Estimates, from a fitted model

Columns: ML-estimated forbidden gap [eV]; ML-estimated formation enthalpy [eV/atom]
PbGa4Mg2Se10 2.37 -0.87
LaBaCsSe3 3.08 -2.09
Cu0.3Mn0.7Cr2O4 2.32 -2.21
In2MgAs2 0.56 -0.40
Ca0.9Ba0.1Ta4O11 4.48 -3.21
SeO0.02Cl3.98 3.28 -0.42
Y5N2Br9 3.31 -2.16
Al0.07Ga0.93As 1.50 -0.43